Within ML-r2SCAN+U, NdMn2Cu5Sn2O11 (space group P-1, No. 2) is found to have a valence-band hole effective mass of 6.4 mₑ.
Within ML-DFT (r2SCAN), Rb2Ge2O3 (space group I2_13, No. 199) is found to have a valence-band hole effective mass of 0.50 mₑ.
Zn5GeTeS6 (space group I-4, No. 82) was studied in ML-DFT (r2SCAN), where its valence-band hole effective mass equals 0.86 mₑ.
KPtO2 (space group Cmcm, No. 63) was studied in ML-DFT (r2SCAN), where its valence-band hole effective mass equals 1.36 mₑ.